Estimates from a network trained on simulations

We ran ML-r2SCAN+rVV10 on Se₅₅In₂₂Ge₁₆S₇ glass (remark: a learned potential made the glass) and found that its density is 4.9 g/cm³.